Sr$_2$Si$_6$Rh$_3$O$_3$ (Fm$\bar{3}$m) by ML-r²SCAN => interband imaginary permittivity ε″ at 3 eV 8.4
Al$_5$Pt$_3$ (I4/mcm) by ML-r²SCAN => interband imaginary permittivity ε″ at 3 eV 14.2
SrInSi (P6$_3$/mmc) by ML-r²SCAN => interband imaginary permittivity ε″ at 3 eV 14.9
Hf5Mo4Cu (P4/mmm) by ML-r²SCAN => interband imaginary permittivity ε″ at 3 eV 15.0
Sr$_2$Mg$_5$ScIn$_5$Ga$_3$Sn$_4$ (P4mm) by ML-r²SCAN => interband imaginary permittivity ε″ at 3 eV 14.2
Mn$_2$AlV$_2$ZnS$_8$ (F$\bar{4}$3m) by ML-r²SCAN => interband imaginary permittivity ε″ at 3 eV 3.86
Ru$_{15}$Rh (Pm$\bar{3}$m) by ML-r²SCAN => interband imaginary permittivity ε″ at 3 eV 23.1
MnCu$_5$ (Cmmm) by ML-r²SCAN => interband imaginary permittivity ε″ at 3 eV 9.9
Ti$_5$Mg$_2$Sn (Fmmm) by ML-r²SCAN => interband imaginary permittivity ε″ at 3 eV 13.5
PrFe4In (F-43m) by ML-r²SCAN => interband imaginary permittivity ε″ at 3 eV 13.2
Ba4AgSb4PCl2 (P-31m) by ML-r²SCAN+rVV10 => interband imaginary permittivity ε″ at 3 eV 7.72
Sr$_2$Pd$_5$Ga$_4$ (Fmmm) by ML-r²SCAN => interband imaginary permittivity ε″ at 3 eV 6.94
AlCuSn$_7$Bi$_7$Ir$_7$ (F$\bar{4}$3m) by ML-r²SCAN => interband imaginary permittivity ε″ at 3 eV 16.6
MgLaIr2 (R-3m) by ML-r²SCAN => interband imaginary permittivity ε″ at 3 eV 14.3
Ta3V3Co4Mo6Pd (P4/mmm) by ML-r²SCAN => interband imaginary permittivity ε″ at 3 eV 24.6
Nb$_5$Zn$_4$Ga (P4/mmm) by ML-r²SCAN => interband imaginary permittivity ε″ at 3 eV 17.9
Mg8RuSb2 (C2/m) by ML-r²SCAN => interband imaginary permittivity ε″ at 3 eV 18.8
Hf$_2$ZrNbWC$_5$ (R3m) by ML-r²SCAN => interband imaginary permittivity ε″ at 3 eV 10.8
ordered NbSn$_{0.25}$Si$_{0.25}$Ge$_{0.5}$ (P$\bar{3}$m1) by ML-r²SCAN => interband imaginary permittivity ε″ at 3 eV 16.6
La$_2$Ni$_2$Ga$_3$Ti (Cmmm) by ML-r²SCAN => interband imaginary permittivity ε″ at 3 eV 12.5
Ba$_2$MgAu$_4$Cu$_3$ (P6/mmm) by ML-r²SCAN => interband imaginary permittivity ε″ at 3 eV 7.42
Ce$_7$Sc$_{16}$SbTe$_{29}$ (Cmcm) by ML-r²SCAN+rVV10 => interband imaginary permittivity ε″ at 3 eV 9.6
Co$_6$Bi$_2$P (Fm$\bar{3}$m) by ML-r²SCAN => interband imaginary permittivity ε″ at 3 eV 14.2
NbMnRuSi$_2$ (I$\bar{4}$m2) by ML-r²SCAN => interband imaginary permittivity ε″ at 3 eV 15.6